Surrogate-model predictions

ML-HSE06 predicts that S in place of one O atom next to Si at a Hf site in HfO2 (Pca21) (remark: shallow levels aren't counted) has a transition level for +2/0 relative to the VBM of 2.21 eV.